Machine-learning estimates, not calculations

Formula & Method & Remark & Work of separation [J/m²] \\
\hline
Ta2C (01-11) on top of Ti2N (210) & estimated r2SCAN+rVV10 & - & 5.14 \\
Ti2GaC (0001) on top of SrMg2Sb2 (0001) & estimated r2SCAN+rVV10 & this method failed a lab check: work of separation & 2.26 \\
Fm-3m Au(110) on Fdd2 Ba3P4(010) & estimated r2SCAN+rVV10 & this method failed a lab check: work of separation & 1.5 \\
Cmcm VB(111) on P4/nmm NdOBr(001) & estimated r2SCAN+rVV10 & this method failed a lab check: work of separation & 0.41 \\
α-W (100) on top of Fe2B (211) & estimated r2SCAN+rVV10 & - & 5.42 \\
TaTe2 (20-1) on top of cubic La (111) & estimated r2SCAN+rVV10 & - & 1.99 \\
V5Si3 (100) on top of PdSb2 (100) & estimated r2SCAN+rVV10 & - & 3.02 \\
NbGe2 (0001) on top of PdCoO2 (01-15) & estimated r2SCAN+rVV10 & - & 3.01 \\